Surrogate-model predictions

rock-salt MgO, P substituting for O and the P_O substitutional defect side by side by ML-estimated HSE06 (remark: shallow levels aren't counted) → +2/+1 level relative to the VBM 2.25 eV
beta-Ga2O3, nearest-neighbour pair of an interstitial Ga atom and substitutional Nb on the Ga site by ML-estimated HSE06 (remark: shallow levels aren't counted) → transition level above valence band (+3/+1) 3.6 eV
bulk 2H-MoS2, substitutional Sn on the Mo sublattice paired with an extra, interstitial Cu atom by estimated HSE06 (remark: shallow levels aren't counted) → energy of the 0/-1 transition above the valence band top 0.2 eV
bixbyite Sc2O3, nearest-neighbor pair of an extra, interstitial Cr atom and substitutional Te on the O sublattice by ML-predicted HSE06 (remark: shallow levels aren't counted) → transition level above valence band (+5/+3) 1.14 eV
rutile GeO2 [P42/mnm], nearest-neighbour configuration of one Ge atom in an interstitial position and a single Na atom replacing Ge by estimated HSE06 (remark: shallow levels aren't counted) → ε(+3/+2) referenced to the valence band edge 0.51 eV
zinc-blende InP [F-43m], As_In substitutional defect and one Al atom in place of a host In atom side by side by surrogate HSE06 (remark: shallow levels aren't counted) → ε(+1/0) referenced to the valence band edge 0.86 eV
wurtzite GaN, Hf replacing a Ga atom next to a Ga interstitial by surrogate HSE06 (remark: shallow levels aren't counted) → ε(+4/+2) − E_V 1.52 eV
zinc-blende GaAs, Na on Ga's site next to Sc on Ga's site by ML-predicted HSE06 (remark: shallow levels aren't counted) → ε(0/-1) above the valence band maximum 0.17 eV
α-Al2O3, complex of an O vacancy and a Fe atom at an interstitial site by ML-HSE06 (remark: shallow levels aren't counted) → position of the +4/+3 level above the VBM 2.12 eV
bixbyite Y2O3, Ta_Y substitution next to a Zr atom occupying an Y site by ML-HSE06 (remark: shallow levels aren't counted) → 0/-1 ionization level above the VBM 5.22 eV
wurtzite AlN, first-neighbour pair formed by Hf substituting for Al and the Sr_Al substitutional defect by estimated HSE06 (remark: shallow levels aren't counted) → transition level above valence band (+2/+1) 0.37 eV
In0.5Ga0.5As, with In and Ga in alternate (001) planes (the real alloy is mostly random), substitutional Sr on the In sublattice next to an extra, interstitial C atom by ML-HSE06 (remark: shallow levels aren't counted) → transition level above valence band (+1/0) 0.57 eV